| crystal | symmetry | system | theory | remark | result |
|---|---|---|---|---|---|
| MgF₂ | No. 136 | Sc at the Mg position | ML-r²SCAN with HSE06 band edges | further charges may be stable | charge-state transition level (+1/0) referenced to the VBM 7.87 eV |
| Sr₄Sm₂Mg₂P₄O₁₉ | No. 5 | - | ML-r2SCAN | 4f levels left out | estimated VBM–CBM gap 5.61 eV |
| amorphous Si₀.₇₃Al₀.₁₇La₀.₁O₁.₈₆₅ | - | - | ML-r²SCAN with HSE06's shift | a learned potential made the glass; this method failed a lab check | estimated Tauc gap 6.69 eV |
| Rb2LaCe2P3O12 | P-1 | - | ML-r2SCAN | - | m_h* 48 m0 |
| Nb(110) on Ga2O3(01−12) (corundum structure) | - | - | ML-r²SCAN+rVV10 with HSE06 band edges | - | n-type SBH 0.63 eV |
| La₂Ni₂Sn₃Sb | No. 51 | (100) face | ML-r2SCAN | - | surface energy per unit area 0.94 J/m2 |
| Zr(101̄0)–monolayer WS₂ interface | - | - | ML-r²SCAN+rVV10 with HSE06 band edges | this method failed a lab check | n-type SBH 0.75 eV |
| KLiF₂ | No. 15 | - | ML-HSE06 | - | estimated VBM–CBM gap 8.97 eV |
| Dy₃Ni₄Si₄ | No. 71 | (121) face | ML-RPBE | - | DFT (RPBE) adsorption energy for N* -0.80 eV |
| amorphous Ba₂Sc₂O₅/monolayer WSe₂ | - | - | ML-r²SCAN with hybrid band edges | a learned potential made the glass; this method failed a lab check | CBM of Ba₂Sc₂O₅ relative to WSe₂ 2.89 eV |
| amorphous Ta47W53 | - | - | ML-r2SCAN | a learned potential made the glass; the modulus is about 15% above a fully relaxed glass's | modulus of elasticity 183 GPa |
| Ca2GeTe4 | Pnma | (100) surface, from the bulk band edges | ML-r²SCAN+rVV10 | - | ionization energy 5.82 eV |